Calculated results with some random noise added

When a N atom occupying an O site next to Sn on the In site in InGaZnO4 (space group P2/m) (an ordered alloy) is calculated with approximate HSE06, the neutral-state association energy is 1.79 eV.
When a nearest-neighbor pair of S replacing an O atom and a Ge_Si substitution in quartz (SiO2) (space group P3221) is calculated with approximate HSE06, the transition level above valence band (+1/0) is 1.61 eV.
We ran approximate HSE06 on Be on Al's site next to Y on Al's site in wurtzite AlN (space group P63mc) and found that its binding energy (positive if they attract) (Be_Al(-1) + Y_Al(0) → Be_Al–Y_Al(-1)) is 0.34 eV.
When a complex of sulfur replacing a carbon atom and an extra, interstitial hydrogen atom in 4H-SiC (space group P63mc) is calculated with approximate HSE06 (remark: S_C–H_i(+3) is lower with its parts further apart), the transition level for +3/+1 relative to the VBM is 0.19 eV.
When N on O's site next to Zr on Sc's site in cubic Sc2O3 (space group Ia-3) is calculated with approximate HSE06, the E_B (neutral) is 3.91 eV.
When the O_i defect paired with a single Si vacancy at nearest-neighbour distance in zinc-blende SiGe (an ordered alloy) is calculated with approximate HSE06 (remark: v_Si–O_i(-1) can rearrange into a lower defect), the stabilization energy of the pair in v_Si(-1) + O_i(0) → v_Si–O_i(-1) is 0.74 eV.
We ran approximate HSE06 on a Cd_Ga substitution beside substitutional Be on the Ga sublattice in wurtzite GaN (space group P63mc) (remark: the host may rearrange around Be_Ga–Cd_Ga(+1)) and found that its binding energy (positive if they attract) (Be_Ga(0) + Cd_Ga(+1) → Be_Ga–Cd_Ga(+1)) is 0.79 eV.
When Al on the Si sublattice in the first coordination shell of one Pt atom in place of a host Si atom in diamond cubic Si is calculated with approximate HSE06, the transition level below conduction band (0/-1) is 0.01 eV.